Neural-network predictions for possibly hypothetical materials (not calculations):

formula  space group  theory  predicted band gap [eV]
La4GeP3  Pm-3m  ML-DFT (r2SCAN)  0.00